Estimates, from a fitted model

// Ni1 O3 Si1: ML-estimated polycrystalline bulk modulus is 110 GPa

Ca2 Mn1 Ni1 O5 has an ML-estimated zero-frequency dielectric constant that is 15.